Q: What does ML-DFT-r2SCAN give for Zn4CoNi (Cm)?
A: The degree of spin polarization of the current is 59 %.

Task: estimate the ML-DFT-r2SCAN result for Co$_2$Pd$_3$Pt$_2$ (C2/m).
Answer: degree of spin polarization of the current 38 %

Q: What does ML-DFT-r2SCAN give for FeCo$_9$Si$_2$ (P4/mmm)?
A: The degree of spin polarization of the current is 71 %.

Task: estimate the ML-DFT-r2SCAN result for Sc$_4$Ni$_2$RuGa (R$\bar{3}$m).
Answer: degree of spin polarization of the current 14 %